Surrogate-model predictions

{"formula": "film of calcium (111) on beryllium oxide (11−20)", "xc": "ML-estimated r²SCAN+rVV10", "remark": "this method failed a lab check: a work of adhesion's change between two substrates", "W_sep [J m-2]": 0.6}
{"formula": "hexagonal Nb4AlC3 (0001) on a hexagonal LaCu2 (0001) substrate", "xc": "ML-estimated r²SCAN+rVV10", "W_sep [J m-2]": 3.7}